Formula & Space group & Functional & Remark & Result \\
\hline
a-SiO$_2$/(Be,U)O$_x$/a-HfO$_2$ (interlayer with Be:U = 50:50 and 3.6×10¹⁴ cations cm⁻²) & - & ML-DFT (r2SCAN) & a learned potential made the glass; this method failed a lab check; the HfO2 is largely crystalline & ΔV$_{th}$ -0.06 V \\
Li3Al(O2)3 & P21/m & ML-r2SCAN+U & - & B$_0$ 87 GPa \\